Output of a DFT surrogate for real and hypothetical materials (not simulated directly):

| Crystal | Space group | Method | Remark | Result |
|---|---|---|---|---|
| GaSe monolayer contacted by NiSi2(111) | - | ML-r2SCAN+rVV10 | - | unrelaxed work of separation 0.32 J/m² |
| glassy Si0.58Sr0.42O0.96N0.41 | - | ML-r2SCAN with HSE06's shift | a learned potential made the glass; this method failed a lab check | estimated Tauc gap 4.80 eV |
| Mg3HAl4 | P-4, tetragonal | ML-r²SCAN | - | estimated band gap 0.00 eV |
| amorphous La77Al16Si7 oxynitride with 18% N | - | ML-r2SCAN+rVV10 | a learned potential made the glass | Young's modulus 82 GPa |
| Ba5Ga6O14 | P4/n, tetragonal | ML-r²SCAN | - | static permittivity 12.6 |
| SnH9C4I2Cl | Pmma, orthorhombic | ML-r2SCAN+rVV10 | - | mean electron mass 0.61 electron masses |
| junction between InAs and In0.875Ga0.125As0.5625P0.4375 grown on In0.375Al0.625As(001) | - | ML-HSE06 + spin-orbit coupling | this method failed a lab check | electron barrier from the first layer into the second 0.23 eV |
| Sc2AlIn3Ga2O9 | P1 | ML-r²SCAN | - | hole mass 0.94 m_e |